Fr$_{3}$TeO$_{3}$At (P3) by ML-r2SCAN, with HSE06's ε∞ => static relative permittivity 7.2
Ga$_{2}$Ag$_{4}$La (Cmmm) by ML-r2SCAN meta-GGA => modulus of rigidity (G) 30.5 GPa
Ir$_{3}$Ag$_{3}$Cl$_{4}$F$_{8}$(1-22) (P-1), from the bulk band edges by ML-r2SCAN meta-GGA => E$_{vac}$ − E$_{VBM}$ 6.21 eV
PtGe2Si21O48 (C2) by ML-r2SCAN meta-GGA => r2SCAN-BTE orientationally averaged lattice thermal conductivity at room temperature in the isotopically pure limit 2.81 W/(m K)
bcc Pd, S as a dilute alloying solute by ML-r2SCAN meta-GGA => heat of solution with respect to the pure elemental solute 0.21 eV
Co$_{9}$MgY$_{2}$ (R-3c), Co_Mg–Mg_Co double antisite, charge: 0 by ML-r2SCAN meta-GGA => energy required to interchange two atoms on nearby lattice sites 0.84 eV
SrHg(110)/RbCl(100) interface by ML-r2SCAN+rVV10 with HSE06 band edges (remark: this method failed a lab check) => electron Schottky barrier 0.71 eV
Nb$_{2}$TiZnO$_{8}$(101) (P2) by an ML model of the study of adsorption in HSE06 (starting from r2SCAN's structures) => HSE06 adsorption energy of OH 1.60 eV
crystalline HfWC$_{2}$ deposited on HfO$_{2}$, interfacial oxygen 4.5 nm⁻² by ML-r2SCAN meta-GGA (remark: a learned potential made the glass) => unrelaxed work of separation 3.34 J m⁻²
SnCoInO$_{5}$ (P2/m) by ML-r2SCAN meta-GGA => hole effective mass m$_{h}$* 4.2 m_e
Hg$_{3}$Li$_{16}$RaAs$_{8}$ (R-3m) by ML-HSE06 hybrid DFT => estimated band gap 0.98 eV
BaGe(AsO4)2 (C2/m) by ML-r2SCAN meta-GGA (remark: without LO-TO splitting) => highest optical phonon frequency at Γ 963 1/cm
amorphous In21Ge13Se21Te45 by ML-r2SCAN+rVV10 (remark: a learned potential made the glass) => energy of formation ΔE$_{f}$ -0.21 eV/atom
Sm$_{2}$TeO$_{6}$ (P321), N$_\text{O}$ center, Δμ at the growth limit of lowest defect ΔH$_{f}$ by ML-r2SCAN with HSE06 band edges (remark: further charges may be stable) => formation energy (E$_{F}$ = E$_{g}$/2) 4.12 eV
ReSi/AlN(0001) interface by ML-r2SCAN meta-GGA => interfacial energy 2.33 J m⁻²
amorphous Sb36Ge10Te33S21 by ML-r2SCAN with HSE06's shift (remark: a learned potential made the glass; this method failed a lab check) => estimated optical band gap E$_{g}$ from the Tauc plot 0.75 eV
Al$_{4}$Ga$_{2}$Zr (P2$_{1}$/m) by ML-r2SCAN meta-GGA => modulus of rigidity (G) 42.6 GPa
bismuth lanthanum indium lutetium oxide glass (La/(Bi+La+In+Lu) = 0.23, In/(Bi+La+In+Lu) = 0.13, Lu/(Bi+La+In+Lu) = 0.03) by ML-r2SCAN+rVV10 (remark: a learned potential made the glass) => Young modulus 49.6 GPa
Au$_{2}$BiCa$_{2}$(112) (Immm) by ML-RPBE => E$_{ads}$(H) from RPBE 0.04 eV
InCuS$_{2}$(001) (P-4m2) by ML-r2SCAN meta-GGA => E$_{vac}$ − E$_{VBM}$ 5.12 eV
stack with Tl oxide between amorphous SiO$_{2}$ and amorphous HfO$_{2}$ by ML-r2SCAN meta-GGA (remark: a learned potential made the glass; this method failed a lab check; the HfO2 is largely crystalline) => ΔV$_{th}$ -1.157 V
Ti$_{4}$HfC$_{6}$ (C2/m) by ML-r2SCAN meta-GGA => modulus of rigidity (G) 161 GPa
non-crystalline Y–Ti–P (68 at.% Y, 16 at.% Ti and 16 at.% P) by ML-r2SCAN meta-GGA (remark: a learned potential made the glass) => energy of formation ΔE$_{f}$ -0.34 eV/atom
In$_{0.6875}$Ga$_{0.3125}$As$_{0.5625}$P$_{0.4375}$–AlGaSb (Al fraction 0.4375) heterointerface on GaSb(001) by ML-HSE06+SOC (remark: this method failed a lab check) => ΔE$_{v}$ (first layer relative to the second layer) -0.37 eV